Surrogate-model predictions

monoclinic HfO2 (P21/c), nearest-neighbour pair of a single I atom replacing O and Si on the Hf sublattice by surrogate HSE06 => association energy for I_O(+3) + Si_Hf(0) → I_O–Si_Hf(+3) 2.36 eV
corundum (Al2O3), Be_Al substitutional defect in the first coordination shell of the O vacancy by surrogate HSE06 (remark: shallow levels aren't counted) => +1/0 thermodynamic level below the CBM 3.73 eV
4H-SiC, substitutional Ga on the Si site next to substitutional vanadium on the Si site by ML-predicted HSE06 (remark: shallow levels aren't counted) => transition level above valence band (-1/-2) 2.56 eV